This document contains no calculations or measurements, only machine-learned estimates of what each named method would give. Some random noise has been added.

The surrogate HSE06 result for the binding energy (neutral pair from neutral constituents, positive means attraction) of iron in an interstitial position paired with tungsten at a substitutional site in silicon is about 2.1 eV.
Surrogate HSE06 binding energy (neutral pair from neutral constituents, > 0 is attractive) for the N–S complex (N_Ge–S_Ge) in diamond-cubic Ge: 2.1 eV.
As for the complex formed by a Nb substitutional and a Pd substitutional in α-germanium, the binding energy (positive if they attract) (between neutral defects) with surrogate HSE06 comes out at 1.84 eV.
Checked the surrogate HSE06 E$_{bind}$ (energy cost of separating the pair) for neutral defects for the ruthenium–hydrogen complex (Ru$_\text{Ge}$–H$_\text{i}$) in zinc-blende Si$_{0.5}$Ge$_{0.5}$ (compositionally ordered alloy) and got 2.0 eV.
In this work, the total complex binding energy (summed formation energies of the neutral constituents minus that of the neutral cluster) for the vacancy-centred MgS2V cluster in Si at the surrogate HSE06 level is 7.5 eV.
Q: What is the surrogate HSE06 binding energy E$_{b}$ (neutral pair from neutral constituents, isolated defects minus complex) for Cr$_{\mathrm{Ge}}$-Bi$_{\mathrm{Ge}}$ in diamond-cubic germanium (Fd$\bar{3}$m)? A: about 1.62 eV.
Going by surrogate HSE06, the binding energy (positive if they attract) (between neutral defects) for Hf on Ge's site next to Ti on Ge's site in diamond-cubic Ge (Fd-3m) should be about 1.55 eV.
With exchange and correlation described by surrogate HSE06, the binding energy Eb (neutral pair from neutral constituents, positive if bound) for a substitutional Ca impurity adjacent to the Cr interstitial (Ca_Si–Crᵢ) in diamond cubic elemental silicon (Fd3̄m, No. 227) is about 2.34 eV.
Surrogate HSE06 | the dopant-decorated vacancy C4V in diamond cubic Si after capturing an interstitial Ag atom | sequential binding energy (energy with which the preformed neutral cluster holds one further neutral interstitial) | 3.9 eV
What does surrogate HSE06 give for the neutral-interstitial binding energy of the Na_i defect held at the dopant-decorated vacancy Al3V in diamond-cubic Ge? 1.1 eV.
Our surrogate HSE06 estimate of the attachment energy (one extra neutral interstitial joining a neutral cluster, positive if bound) for the Zn interstitial added to the Sn4V complex in diamond cubic Si (Fd-3m) is 1.90 eV.
Based on surrogate HSE06, the incremental interstitial binding energy for interstitial vanadium attached to a vacancy decorated with three Se on adjacent substitutional sites in α-Ge (remark: all defects neutral) is estimated at 1.6 eV.
The surrogate HSE06 data give the complex binding energy for neutral pair from neutral constituents (positive if bound) for vanadium on Ge's site next to interstitial Zn in zinc-blende SiGe (F-43m, an ordered alloy) as about 1.6 eV.
As for a vacant site bordered by two Sb and two C in substitutional positions in Si-I, the total association energy (energy released when the vacancy and all dopants come together, all species neutral) with surrogate HSE06 comes out at about 4.4 eV.
The short answer is that the surrogate HSE06 E_b (energy released on pairing) for neutral defects for C_Si–Mg_Si in zinc-blende SiGe (F-43m, an ordered alloy) is about -0.3 eV.
Modelling a cluster of one Mg and one As substituted next to a vacancy in diamond cubic Si (remark: all defects neutral) with surrogate HSE06, one finds that the total binding energy is 4.4 eV.
The short answer is that the surrogate HSE06 attachment energy (one extra neutral interstitial joining a neutral cluster, positive if bound) for the Al_i defect held at the vacancy-dopant cluster SbV in diamond cubic Si (Fd-3m) is about 5.6 eV.
For an extra W atom between lattice sites bound to a monovacancy with two Ga substituted in its first shell in Si, surrogate HSE06 gives the interstitial trapping energy (energy before capture minus energy after, neutral charge states throughout) as 2.9 eV.
